Estimates for ideal, clean interfaces

R-3c LaAlO3(11-20) on Ibam Ba2ZnBi2(011) by estimated r²SCAN+rVV10 -> W_sep 1.1 J/m2
GaO2H (100) with a Ru (10-11) overlayer by estimated r²SCAN+rVV10 (remark: this method failed a lab check: work of separation) -> W_sep 1 J/m2
ε-GaSe (0001) with a Cd (0001) overlayer by estimated r²SCAN+rVV10 (remark: this method failed a lab check: work of separation) -> W_sep 0.4 J/m2
LaMg2 (111) with a Ti8C5 (0001) overlayer by estimated r²SCAN+rVV10 -> W_sep 3.3 J/m2
Ti (10-10) with a VN (100) overlayer by estimated r²SCAN+rVV10 -> W_sep 4.6 J/m2
Ir(111) on CoSi(110) (FeSi structure) by estimated r²SCAN+rVV10 (remark: this method has passed no lab check, and failed one on pairs that react) -> W_sep 4.1 J/m2
KSmS2 (10-14) with a Ba2Nb5O9 (001) overlayer by estimated r²SCAN+rVV10 (remark: this method failed a lab check: work of separation) -> W_sep 1.3 J/m2
In (101) coating on Mg-ended MgB2 (0001) by estimated r²SCAN+rVV10 (remark: this method has passed no lab check, and failed one on pairs that react) -> W_sep 1.4 J/m2
CuAlSe2 (101) with a SnSe2 (0001) overlayer by estimated r²SCAN+rVV10 -> W_sep 0.2 J/m2
ZnAl2S4 (111) with a V2O5 (001) overlayer by estimated r²SCAN+rVV10 -> W_sep 0.9 J/m2
BaZnO2 (0001) with a Rh (111) overlayer by estimated r²SCAN+rVV10 (remark: this method failed a lab check: work of separation) -> W_sep 1.1 J/m2
Ni (110) with an Al (100) overlayer by estimated r²SCAN+rVV10 -> W_sep 4.7 J/m2
monoclinic BiVO4 (110) with a BaF2 (110) overlayer by estimated r²SCAN+rVV10 -> W_sep 0.7 J/m2
Nb3Si2 (100) with a Ta (110) overlayer by estimated r²SCAN+rVV10 -> W_sep 4.2 J/m2
C2/c Nb2O5(100) on Fm-3m Cs2GeF6(111) by estimated r²SCAN+rVV10 -> W_sep 0.2 J/m2
As (0001) with a HoTl (110) overlayer by estimated r²SCAN+rVV10 -> W_sep 1.3 J/m2
P63/mmc Os(10-10) on C2/m Nb6C5(021) by estimated r²SCAN+rVV10 -> W_sep 4.2 J/m2
Al (111) coating on TaN-ended Ta2N (−12−11) by estimated r²SCAN+rVV10 (remark: this method has passed no lab check, and failed one on pairs that react) -> W_sep 3 J/m2
P2/c GdTaO4(010) on I41/amd TiO2(101) by estimated r²SCAN+rVV10 -> W_sep 1 J/m2
Pm-3m VTc(111) on Pm-3n W(111) by estimated r²SCAN+rVV10 -> W_sep 7 J/m2
Mo2C (101) with an Ir4Si5 (100) overlayer by estimated r²SCAN+rVV10 -> W_sep 4 J/m2
Mg3Nb6O11 (11-20) with a Cu (110) overlayer by estimated r²SCAN+rVV10 (remark: this method failed a lab check: work of separation) -> W_sep 1.5 J/m2
Fd-3m Ti2C(111) on P-3m1 La2O2Se(0001) by estimated r²SCAN+rVV10 (remark: this method failed a lab check: work of separation) -> W_sep 2.2 J/m2
Rh2S3 (001) with a Cu2GeTe3 (010) overlayer by estimated r²SCAN+rVV10 (remark: this method failed a lab check: work of separation) -> W_sep 1 J/m2
Pm-3m SmRh(110) on P42/mnm V8N(100) by estimated r²SCAN+rVV10 -> W_sep 3.8 J/m2
HfRu (110) with a Ti4O5 (001) overlayer by estimated r²SCAN+rVV10 -> W_sep 2.8 J/m2
MgAg (110) with a ZrRh3 (110) overlayer by estimated r²SCAN+rVV10 -> W_sep 3.3 J/m2
Sb2Te2Se (0001) with a PdTe (10-10) overlayer by estimated r²SCAN+rVV10 (remark: this method failed a lab check: work of separation) -> W_sep 0.3 J/m2
SiGe (110) with a TmMg (100) overlayer by estimated r²SCAN+rVV10 (remark: this method failed a lab check: work of separation) -> W_sep 3.1 J/m2
CaI2 (0001) with a Co2FeAl (110) overlayer by estimated r²SCAN+rVV10 (remark: this method failed a lab check: work of separation) -> W_sep 0.3 J/m2
NiS (02-21) with a TaS2 (0001) overlayer by estimated r²SCAN+rVV10 -> W_sep 0.6 J/m2
Cu2ZnSnS4 (001) with a LiH (100) overlayer by estimated r²SCAN+rVV10 -> W_sep 0.7 J/m2